Rough figures, taken from calculations and perturbed at random.

In the case of Ca hopping between interstitial positions in TiO2 (I4_1/amd, tetragonal, anatase, q = +2), the 3D migration barrier from approximate HSE06 hybrid DFT is about 0.7 eV.
Turning to Cl migration by the vacancy mechanism in SnO2 (P42/mnm, rutile, on O's site, paired with a vacancy of O, charge +1) (remark: The lowest form has the vacancy as far from the guest as the definition allows, so they may repel, and be kept together only by the definition), the approximate HSE06 hybrid DFT migration energy (Em) parallel to [0 0 1] amounts to about 3.64 eV.
Using approximate r2SCAN meta-GGA, we find that the migration energy (Em) parallel to [0 0 1] for Be hopping between interstitial positions in Si3N4 (P6_3/m, hexagonal, β-phase, q = +2) is about 0.71 eV.
With the approximate HSE06 hybrid DFT functional, the 3D migration barrier for Fe hopping between interstitial positions in Si (Fd-3m, cubic, diamond-cubic, q = 0, unpaired electrons: 2) works out to about 1.24 eV.
